Surrogate-model predictions.

According to ML-HSE06, RbTh2(AsO4)3 [C2/c] has an electronic dielectric constant of 3.22.
At the ML-r2SCAN+U and HSE06 level, CsFeO2 [Cmce] shows an electronic dielectric constant of 3.42.
According to ML-r²SCAN, CeGaTe$_{2}$ [P2$_{1}$/m] has an electronic contribution to the dielectric constant from r2SCAN of 13.9.
According to ML-HSE06, MoCrSF5 [P-1] has an electronic dielectric constant of 3.45.